These notes report only estimates from a machine-learned model of what the named methods would give, not calculations or measurements. Some random noise has been added.

For an extra Au atom between lattice sites at the LaGa2/Si(110) interface (remark: an idealized interface), the ML-estimated r2SCAN solute segregation energy (energy with the dopant at its preferred interface site less that with it in the semiconductor) is about -2.8 eV.
System: Al at a site normally held by Si at the Er5Si3/Si(001) interface (remark: an idealized interface); functional: ML-estimated r2SCAN; segregation energy (minimum dopant energy over interface sites minus its energy within the semiconductor): -1.3 eV.
Turning to an interface between Mo (bcc) and SiGe(001) containing Sb at a site normally held by Si (remark: an idealized interface), the ML-estimated r2SCAN segregation energy (negative when the best interface site is more stable than a site inside the semiconductor) amounts to -0.98 eV.
Density functional theory with ML-estimated r2SCAN puts the minimum segregation energy (interface minus semiconductor interior, at the most favourable site) for one C atom in place of a host Ge atom sitting between the YSb film and the Ge(001) surface (remark: an idealized interface) at about -0.5 eV.
What does ML-estimated r2SCAN give for the interface segregation energy (lowest-energy interface site minus semiconductor bulk site) of interstitial Hf where YIn3 (relaxed from COD 1539399) meets Ge(111) (remark: an idealized interface)? -2.2 eV.
Evaluating the segregation energy (final minus initial energy as the dopant leaves the semiconductor interior for the best interface site) for the Al_i defect in the interfacial region of amorphous Tm0.9Zn0.1O1.45/Ge(001) (remark: an idealized interface; a learned potential made the glass) with ML-estimated r2SCAN gives about -8.5 eV.
In this work, the best-site segregation energy for the Ti_i defect at the Sc2Pt/Si(110) interface (remark: an idealized interface) at the ML-estimated r2SCAN level is about -1.5 eV.
The entry for the C_Si substitutional defect where Mg (hcp) meets SiGe(110) (remark: an idealized interface) records the ML-estimated r2SCAN segregation energy (negative when the best interface site is more stable than a site inside the semiconductor) as about -0.29 eV.
[ML-estimated r2SCAN] The dopant segregation energy for a single Au interstitial at the interface that Si(001) forms with Cr3Ga (relaxed from COD 1524415) (remark: an idealized interface) is -2.9 eV.
For the dopant segregation energy (best interface site relative to the semiconductor interior, negative if the interface is preferred) of the Ge_Si substitutional defect at the interface of Sr on Si(110) (remark: an idealized interface), ML-estimated r2SCAN yields -0.3 eV.
The ML-estimated r2SCAN result for the interfacial segregation energy (energy at the preferred interface site, taking the semiconductor interior as zero) of Be on a host lattice site sitting between the Ti3Au film and the Si(001) surface (remark: an idealized interface) is about -1.7 eV.
The ML-estimated r2SCAN result for the dopant segregation energy (positive if the dopant prefers the semiconductor interior to every interface site) of the C_Si substitutional defect at the plane of contact between MgPd and Si(111) (remark: an idealized interface) is -0.7 eV.
If you need the interface segregation energy (referenced to the dopant inside the semiconductor, negative if the best interface site attracts it) for the Al_i defect at the interface between Mo (bcc) and Si(110) (remark: an idealized interface), ML-estimated r2SCAN gives -2.6 eV.
For the interface segregation energy for the Ga-on-Si substitution at the boundary between Si(111) and a film of TiAl2 (remark: an idealized interface), the ML-estimated r2SCAN value is -1.18 eV.
With the ML-estimated r2SCAN functional, the segregation energy (minimum dopant energy over interface sites minus its energy within the semiconductor) for a substitutional B atom at the buried interface of Ti2In5-covered Si(001) (remark: an idealized interface) works out to -1.42 eV.
Based on ML-estimated r2SCAN, the interfacial dopant segregation energy for As substituting for Si at the boundary between Si(001) and a film of LaZn (remark: an idealized interface) is estimated at -1.5 eV.
For the solute segregation energy (energy with the dopant at its preferred interface site less that with it in the semiconductor) of the Na_i defect at the interface of Nb3Au2 on SiGe(110) (remark: an idealized interface), ML-estimated r2SCAN yields about -1.2 eV.
With the ML-estimated r2SCAN functional, the bulk-to-interface transfer energy (dopant energy at the best interface site minus that in the semiconductor) for substitutional Mg on the Si site sitting between the PdSn3 film and the Si(110) surface (remark: an idealized interface) works out to about -2.6 eV.
